a-WO<sub>3</sub>–ZrO<sub>2</sub> (79 mol% WO<sub>3</sub>, 21 mol% ZrO<sub>2</sub>) by ML-r2SCAN with HSE06's shift (remark: a learned potential made the glass; this method failed a lab check) => estimated band gap energy by the Tauc method 4.1 eV
BeO<sub>3</sub>Si in Ibam, H interstitial by an ML model of the study of a defect (r2SCAN, against HSE06's band edges) (remark: further charges may be stable) => defect formation energy at mid-gap under the most favorable growth conditions 1.9 eV
I4/mcm AgAuF4(110) on F-43m SiC(110) by ML-r2SCAN+rVV10 with HSE06 band edges => barrier height for holes going from the film to the substrate -0.4 eV
Ac<sub>3</sub>AsNSb in P2<sub>1</sub>/m by ML-r2SCAN+rVV10 => estimated E<sub>gap</sub> 0.2 eV